All values below are estimates from a machine-learned model of what the named method would give, not calculations or measurements. Some random noise has been added.

ML-predicted r2SCAN predicts the dopant segregation energy for one B atom in an interstitial position at the buried interface of Na-covered SiGe(001) (remark: an idealized interface) to be -3.1 eV.
Here the bulk-to-interface segregation energy for one Ga atom in place of a host Si atom at the boundary between Si(111) and a film of Ru (remark: an idealized interface) is given by ML-predicted r2SCAN as -0.64 eV.
This section concerns interstitial C at the plane of contact between Cu (fcc) and SiGe(110) (remark: an idealized interface), whose segregation energy (energy change on moving the dopant from inside the semiconductor to its most stable interface site) in ML-predicted r2SCAN is about -1.17 eV.
According to ML-predicted r2SCAN, the interface segregation energy for interstitial vanadium at the plane of contact between WGe2 and Si(110) (remark: an idealized interface) equals -1.60 eV.
Result for interstitial W at the interface between Rh and Ge(110) (remark: an idealized interface), ML-predicted r2SCAN level, dopant segregation energy (best interface site relative to the semiconductor interior, negative if the interface is preferred): -3.9 eV.
In the ML-predicted r2SCAN description of substitutional Se on the Si site at the junction of TiCu (relaxed from COD 1524654) and Si(001) (remark: an idealized interface), the minimum segregation energy (interface minus semiconductor interior, at the most favourable site) is -3.0 eV.
If you need the interface segregation energy (referenced to the dopant inside the semiconductor, negative if the best interface site attracts it) for an extra S atom between lattice sites sitting between the Al film and the Si(110) surface (remark: an idealized interface), ML-predicted r2SCAN gives about -3.8 eV.
Evaluating the bulk-to-interface transfer energy (dopant energy at the best interface site minus that in the semiconductor) for the TiN/Si(111) interface with a single P atom replacing Si (remark: an idealized interface) with ML-predicted r2SCAN gives about -1.2 eV.
Method: ML-predicted r2SCAN; property: segregation energy (dopant energy at the best interface site minus that inside the semiconductor); structure: one Cr atom in an interstitial position located at the SiGe(110)/Hf5Ge3 boundary (remark: an idealized interface); value: -1.8 eV.
